Estimated by a model fitted to DFT

* polar orthorhombic HfO2 in Pca21, Ta replacing a Hf atom beside a Sc atom occupying a Hf site: surrogate HSE06 (remark: shallow levels aren't counted) transition level below conduction band (-1/-2) 0.73 eV
* monoclinic Ga2O3, Li occupying one Ga site next to one Co atom in an interstitial position: ML-predicted HSE06 (remark: shallow levels aren't counted) E_C − ε(0/-1) 0.64 eV